Rough figures, taken from calculations and perturbed at random.

Evaluating the metastable E(+1/0) - E_VBM for V_{P} in gallium monophosphide (remark: v_P can rearrange into a lower defect) with approximate hybrid DFT (HSE06) gives 1.54 eV.
The approximate DFT (r2SCAN) functional places the metastable E(+1/0) - E_VBM for W on Hf's site next to interstitial O in monoclinic HfO2 (P21/c) at 0.61 eV.
For the metastable E(+3/+2) - E_VBM for the C_{O}–V_{O} pair in monoclinic zirconium(IV) oxide, the approximate hybrid DFT (HSE06) value is 2.96 eV.
When the C_{O}–V_{O} pair in ordered Hf0.5Zr0.5O2 (Pc, ordered alloy phase) is treated with approximate hybrid DFT (HSE06), the metastable E(+1/0) - E_VBM is 2.57 eV.
Result for the Ge_{La}–Si_{La} pair in hexagonal lanthanum sesquioxide (P-3m1), approximate hybrid DFT (HSE06) level, metastable E(+1/0) - E_VBM: about 2.5 eV.
